At the ML-r2SCAN+rVV10 with HSE06 band edges level, hexagonal Zr(10-10)/rhombohedral Ba3Nb2O8(0001) (remark: this method failed a lab check) shows an n-type barrier height of 0.86 eV. According to ML-r2SCAN+rVV10, ZnAg8Hg3S4Cl8 (C2/m) has a mh of 2.21 m₀. At the ML-r2SCAN+rVV10 with HSE06 band edges level, the Cu(110)/1L-Bi2Se3 contact (remark: this method failed a lab check) shows an n-type barrier height of -0.81 eV. At the ML-r2SCAN+rVV10 with HSE06 band edges level, the diamond-structured C(001)/Ru(0001) interface shows an n-type barrier height of 4.46 eV. According to ML-HSE06, melt-quenched amorphous 47.1MgO–46SiO2–4.3Al2O3–2.7Ta2O5 (mol%) (remark: a learned potential made the glass) has a predicted bandgap with tail states of 5.39 eV. According to ML-r2SCAN+rVV10, melt-quenched amorphous Ga53Te47 (remark: a learned potential made the glass) has an energy of formation from the elements of -0.26 eV atom⁻¹. At the ML-r2SCAN+U level, CdPO4 (C222) shows a mh of 3.9 m₀. At the ML-r2SCAN level, an isolated In solute atom in Ta (Im-3m) shows a dissolution energy from the elemental solute of 0.12 eV. According to ML-r2SCAN with HSE06 band edges, the CuTe/Si(111) interface (remark: this method failed a lab check) has an n-type barrier height of 0.47 eV. At the ML-r2SCAN level, ZnBi2Ac4O10 (P-1) shows a mh of 2.28 m₀. At the ML-r2SCAN level, a (01-12) slab of rubidium fluoride (Rb2F) (P-3m1) shows a work function φ of 1.92 eV. At the ML-r2SCAN+rVV10 level, the LiAlO2(100)/Ta(110) interface (remark: this method failed a lab check) shows a work of separation W_sep of 1.10 J/m^2. At the ML-r2SCAN level, Ag2TlAlTe2S2(001) (C2) shows a surface energy of 0.28 J/m^2. At the ML-r2SCAN+rVV10 level, hexagonal Ti(10-10) on a hexagonal Ti2AlN(0001) substrate, coincidence cell 2 (remark: this method failed a lab check) shows a work of separation W_sep of 4.46 J/m^2. At the ML-r2SCAN with HSE06 band edges level, the Ta2AlC/Si(110) interface (remark: this method failed a lab check) shows an n-type barrier height of 0.26 eV. At the ML model of the study of a defect (r2SCAN, against HSE06's band edges) level, interstitial H in Zn2SiO4 (Fd-3m) (remark: further charges may be stable) shows a defect formation energy (DFE) with EF at the center of the band gap, under defect-favoring growth conditions of 1.17 eV.